{"formula": "Ca2Ru12P7", "sg": "P-6", "xc": "ML-r²SCAN", "predicted VBM–CBM gap [eV]": 0.00}
{"formula": "Pr2SiSe", "sg": "I41/amd", "case": "(100) surface", "xc": "ML-r2SCAN+rVV10", "workfunction [eV]": 3.64}
{"formula": "a-Ge0.54Se0.25Si0.21", "xc": "ML-r2SCAN with HSE06's shift", "remark": "a learned potential made the glass; this method failed a lab check", "predicted E_Tauc [eV]": 0.78}
{"formula": "TiZn2/AlGaAs2(001) Schottky contact", "xc": "ML-r2SCAN with HSE06 band edges", "remark": "this method failed a lab check", "φ_Bn [eV]": 0.83}
{"formula": "ZnGa2S4", "sg": "I-4", "case": "(100) facet, from the bulk band edges", "xc": "ML-r²SCAN", "IP [eV]": 7.40}
{"formula": "Hf2Ga", "sg": "Pnma", "case": "(011) surface", "xc": "ML-r2SCAN+rVV10", "workfunction [eV]": 4.01}
{"formula": "NiPd8P", "sg": "R-3m", "xc": "ML-GGA-PBEsol", "G-modulus [GPa]": 48.8}
{"formula": "B1 MgO(100) on top of tetragonal XeF2(101)", "xc": "ML-r2SCAN+rVV10", "remark": "this method failed a lab check", "separation work [J m⁻²]": 0.33}